Estimates, from a fitted model

For each compound: ML-estimated E_g [eV]; ML-estimated bulk modulus K [GPa]; ML-estimated thermal conductivity λ [W/(m K)]; ML-estimated highest zone-center phonon frequency [cm⁻¹]
TaPO, 1.0, 219, 7.5, 627
CrS4Te (space group P42/mnm, No. 136), 1.0, 36.2, 2.1, 420
Rb2Sr6Cr6Sn3S22, 1.5, 42.2, 0.9, 418
Sr2YInTe5, 1.4, 33.0, 0.72, 203
Cs3Ta2PS11, 2.2, 16.4, 0.73, 602
Ba3MnRuO7, 0.9, 106, 1.5, 727
Cu0.62Al0.9Se2.38, 1.4, 42.6, 2.1, 388
V4Cd5Ga2Si3O24, 3.2, 111, 1.9, 1067